Formula; Space group; Method; Estimated E_g (with SOC) [eV]
Mo2Tl6TeO18; P321; ML-HSE; 2.00